Machine-learning estimates, not calculations

crystal, theory, remark, work of separation per unit area [J/m2]
Fm-3m Pd(100) on Cmcm ScSi(111), ML-r2SCAN+rVV10, -, 4.29
Pm-3n W(110) on Fm-3m KI(110), ML-r2SCAN+rVV10, this method failed a lab check: work of separation, 0.81
LaCd (111) with a TiSi₂ (001) [Fddd] overlayer, ML-r2SCAN+rVV10, -, 2.18
K (110) with a Nb₂Se (001) overlayer, ML-r2SCAN+rVV10, -, 0.62